Machine-learning estimates, not calculations

## hexagonal CuScO2(10-10) covered by hexagonal Al5C3N(0001)
ML-estimated r²SCAN+rVV10 results
work of separation: 0.85 J/m²

## Pm-3m TmMg(110) on Fm-3m RbH(110)
ML-estimated r²SCAN+rVV10 results
remark: this method failed a lab check: work of separation
work of separation: 0.88 J/m²

## I4/mcm Ta2Si(101) on Pm-3n V3Sn(100)
ML-estimated r²SCAN+rVV10 results
work of separation: 4.6 J/m²

## cubic ZnSe(111)A covered by antifluorite Mg2Si(111)
ML-estimated r²SCAN+rVV10 results
work of separation: 1.03 J/m²

## Fd-3m ZrMo2(100) on C2/m As2Te3(001)
ML-estimated r²SCAN+rVV10 results
remark: this method failed a lab check: work of separation
work of separation: 3.59 J/m²

## cubic Fe(100) covered by cubic SrTl(111)
ML-estimated r²SCAN+rVV10 results
work of separation: 1.92 J/m²

## cubic Nb3Pt(111) covered by bcc Li(111)
ML-estimated r²SCAN+rVV10 results
work of separation: 2.51 J/m²

## hexagonal Tm(0001) covered by monoclinic Nb2Se(100)
ML-estimated r²SCAN+rVV10 results
work of separation: 2.62 J/m²

## cubic ScAl3(100) covered by fcc Ag(111)
ML-estimated r²SCAN+rVV10 results
work of separation: 2.29 J/m²

## Fm-3m DyH2(110) on Fd-3m YRh2(100)
ML-estimated r²SCAN+rVV10 results
work of separation: 2.61 J/m²

## tetragonal Tb2O2Te(103) covered by zinc-blende AlSb(110)
ML-estimated r²SCAN+rVV10 results
work of separation: 0.79 J/m²

## Mo(110) on Mo-ended MoB2(0001) (rhombohedral MoB2 structure)
ML-estimated r²SCAN+rVV10 results
remark: this method has passed no lab check, and failed one on pairs that react
work of separation: 5.29 J/m²

## hexagonal CrSi2(10-10) covered by orthorhombic AuSn4(010)
ML-estimated r²SCAN+rVV10 results
remark: this method failed a lab check: work of separation
work of separation: 2.16 J/m²

## C15 HfMo2(111) covered by cubic LaMg(100)
ML-estimated r²SCAN+rVV10 results
work of separation: 3.01 J/m²

## hexagonal VB2(10-12) covered by cubic AcH2(110)
ML-estimated r²SCAN+rVV10 results
work of separation: 1.9 J/m²

## P312 SrGeTeO6(11-22) on R-3m GeSb2Te4(0001)
ML-estimated r²SCAN+rVV10 results
work of separation: 0.32 J/m²

## I41/amd Mo2N(100) on Pmmn Cu3Ge(001)
ML-estimated r²SCAN+rVV10 results
work of separation: 2.78 J/m²

## monoclinic Bi2O3(010) covered by pyroxene-type BiGaO3(001)
ML-estimated r²SCAN+rVV10 results
work of separation: 0.55 J/m²

## trigonal Ti2O(01-11) covered by cubic YSe(100)
ML-estimated r²SCAN+rVV10 results
work of separation: 1.36 J/m²

## hexagonal LaZn5(11-21) covered by monoclinic NbSb2(10-1)
ML-estimated r²SCAN+rVV10 results
work of separation: 1.64 J/m²

## rhombohedral TlBiTe2(0001) covered by c-BN(111)A
ML-estimated r²SCAN+rVV10 results
work of separation: 0.51 J/m²

## tetragonal Bi2O2Se(103) covered by tetragonal Pt3Ge(112)
ML-estimated r²SCAN+rVV10 results
remark: this method failed a lab check: work of separation
work of separation: 1.46 J/m²

## Fm-3m Cs2TeBr6(111) on P-3m1 Pd3P2S8(0001)
ML-estimated r²SCAN+rVV10 results
work of separation: 0.09 J/m²

## I4/mcm Ta2B(101) on P63/mmc Al5C3N(0001)
ML-estimated r²SCAN+rVV10 results
remark: this method failed a lab check: work of separation
work of separation: 2.7 J/m²

## orthorhombic BaI2(001) covered by hexagonal SrPd5(11-21)
ML-estimated r²SCAN+rVV10 results
remark: this method failed a lab check: work of separation
work of separation: 0.93 J/m²

## Al3Sc(111) on TiAl-ended Ti3AlC(001) (antiperovskite structure)
ML-estimated r²SCAN+rVV10 results
remark: this method has passed no lab check, and failed one on pairs that react
work of separation: 2.53 J/m²

## bcc Mo(110) covered by cubic Ca(100)
ML-estimated r²SCAN+rVV10 results
work of separation: 2.14 J/m²

## Ca(001) on BaO-terminated BaSnO3(001)
ML-estimated r²SCAN+rVV10 results
remark: this method failed a lab check: a work of adhesion's change between two substrates
work of separation: 0.97 J/m²

## P42/mnm RuO2(101) on P-3m1 CaMg2As2(10-11)
ML-estimated r²SCAN+rVV10 results
remark: this method failed a lab check: work of separation
work of separation: 1.23 J/m²

## trigonal Pr2O2S(0001) covered by cubic ZnSe(111)B
ML-estimated r²SCAN+rVV10 results
work of separation: 0.91 J/m²

## cubic HfN(100) covered by orthorhombic Hf3AlN(010)
ML-estimated r²SCAN+rVV10 results
work of separation: 2.8 J/m²

## Pm-3m ScAl3(100) on R-3 CaSnO3(0001)
ML-estimated r²SCAN+rVV10 results
remark: this method failed a lab check: work of separation
work of separation: 0.7 J/m²